According to ML-r2SCAN+rVV10 with HSE06 band edges, P6/mmm NbAu2(11-20) on Cmc21 Mg2PN3(100) (remark: this method failed a lab check) has an electron injection barrier of 3.1 eV.
At the ML-r2SCAN+rVV10 with HSE06 band edges level, tetragonal PdHg(110)/tetragonal Zr$_{3}$GeO$_{8}$(103) (remark: this method failed a lab check) shows an electron injection barrier of 2.6 eV.
According to ML-r2SCAN+rVV10 with HSE06 band edges, cubic Ir$_{3}$Ge$_{7}$(110)/CaFe2O4-type SrY$_{2}$O$_{4}$(001) (remark: this method failed a lab check) has an electron injection barrier of 2.0 eV.
At the ML-r2SCAN+rVV10 with HSE06 band edges level, orthorhombic IrGe(001)/cubic AlAs(110) (remark: this method failed a lab check) shows an electron injection barrier of 1.1 eV.